- TiN (001) deposited on SrO-terminated cubic perovskite-structured SrTiO3 (001): ML-r2SCAN+rVV10 with HSE06 band edges electron barrier 0.08 eV
- Ir(111) on MgTiO3(0001) (ilmenite structure): ML-r2SCAN+rVV10 with HSE06 band edges electron barrier 3.01 eV
- TiAl(101) on YF3(111) (β-YF3 structure): ML-r2SCAN+rVV10 with HSE06 band edges electron barrier 3.29 eV
- Ca(111) on BaO(110) (rock salt structure): ML-r2SCAN+rVV10 with HSE06 band edges electron barrier -0.12 eV